1. In3Co2P2N3 (space group I4/mmm): ML-r2SCAN meta-GGA shear modulus of elasticity 78 GPa
2. ThLa2B6C3 (space group R-3m): ML-r2SCAN meta-GGA bulk modulus B 158 GPa
3. a-(Ge0.74Hf0.26)O2: ML-r2SCAN with HSE06's shift (remark: a learned potential made the glass; this method failed a lab check) predicted band gap energy by the Tauc method 4.9 eV
4. AlGa3 (space group P212121): ML-r2SCAN meta-GGA intrinsic resistivity at 300 K 22 uOhm cm
5. AuNa3Ge5 (10-10) surface (space group P-62m): ML-r2SCAN+rVV10 E_vac − EF 3.3 eV
6. AlSiN2H (space group Pca21), temperature: 300: ML-r2SCAN meta-GGA average LTC at 300 K excluding isotope scattering, from r2SCAN Boltzmann transport calculations 80 W m-1 K-1
7. amorphous SiO2/HfO2 stack with an oxide layer whose cations are 75% zirconium and 25% tantalum: ML-r2SCAN meta-GGA (remark: a learned potential made the glass; this method failed a lab check; the HfO2 is largely crystalline) ΔVth -0.10 V
8. amorphous silicon-antimony (88 at.% Si and 12 at.% Sb): ML-r2SCAN with HSE06's shift (remark: a learned potential made the glass; this method failed a lab check) predicted band gap energy by the Tauc method 1.1 eV
9. Rh3Zn2La (space group P4/mmm): ML-r2SCAN meta-GGA Drude plasma energy ħΩ_p 4.5 eV
10. bilayer AlTe (group 194): ML-r2SCAN+rVV10 (remark: this method failed a lab check) work of separation 0.21 J m⁻²
11. platinum(111) contact to monolayer MoSi2N4: ML-r2SCAN+rVV10 unrelaxed separation energy per unit area 0.5 J m⁻²
12. iron(110) contact to monolayer molybdenum disulfide: ML-r2SCAN+rVV10 unrelaxed separation energy per unit area 1.6 J m⁻²
13. In0.75Al0.1875Ga0.0625As0.5P0.5/In0.4375Al0.4375Ga0.125As0.1875P0.8125 on In0.6875Ga0.3125As(001): ML-HSE06 with spin–orbit coupling (remark: this method failed a lab check) band offset VBM(first layer) − VBM(second layer) 0.1 eV
14. Hf2Ni2CuBi (space group I-42d): ML-r2SCAN meta-GGA (remark: without LO-TO splitting) highest Γ-point phonon frequency 236 cm⁻¹
15. Fe21O24P5 (space group P312): ML-r2SCAN, quasi-harmonic to first order αV/3 at 300 K (r2SCAN) 7 10⁻⁶/K
16. amorphous Ge29S52Te19: ML-r2SCAN with HSE06's shift (remark: a learned potential made the glass; this method failed a lab check) predicted band gap energy by the Tauc method 1.4 eV